Calculated results with some random noise added

{"compound": "Al2O3", "system": "In on interstitial sites carrying total charge +3, corundum", "method": "approximate r2SCAN", "migration barrier (in all three dimensions) [eV]": 3.49}